ML-r2SCAN with HSE06 band edges gives a RuAl/SiGe(100) stack (remark: this method failed a lab check) an electron barrier of 0.77 eV.